Output of a DFT surrogate:

crystal & space group & theory & remark & result \\
\hline
Pb0.5Sr0.5ZrO3–Sr0.5Ba0.5ZrO3 heterointerface, (001) orientation, at the in-plane lattice constant of BaZrO3 & - & an ML model of a dielectric-dependent hybrid + SOC & this method failed a lab check & CBM of the second layer relative to the first layer 0.01 eV \\
Ga0.1875In0.8125As–Ga0.0625Al0.9375Sb heterointerface, (001) orientation, at the in-plane lattice constant of In0.875Al0.125As & - & ML-HSE06 + SOC & this method failed a lab check & VBM of the first layer relative to the second layer -0.30 eV \\
monoclinic Ag2 As2 K3 Li1 & Pm, monoclinic & ML-r2SCAN+rVV10 & - & estimated energy band gap 1.26 eV \\
β-Al0.75In0.5Ga0.75O3–β-Ga1.75Al0.25O3 heterointerface, (001) orientation, at the in-plane lattice constant of β-AlGaO3 & - & an ML model of a dielectric-dependent hybrid + SOC & this method failed a lab check & VBM of the first layer relative to the second layer 0.21 eV \\
hexagonal Rh1 Sb1 Zr1 & P63/mmc, hexagonal & ML-r2SCAN & - & bare plasma frequency ωpl 3.67 eV \\
PtSn (10-10) [P63/mmc]/Ba3Nb2O8 (01-12) [R-3m] interface & - & ML-r2SCAN+rVV10 with HSE06 band edges & this method failed a lab check & Ec − EF at the interface 2.23 eV \\
RbLa2NbO6 & P21/c & ML-HSE06 & - & enthalpy of formation -3.04 eV/atom \\
monoclinic Au3 Bi1 O6 & C2/m, monoclinic & ML-r2SCAN & - & enthalpy of formation -0.44 eV/atom \\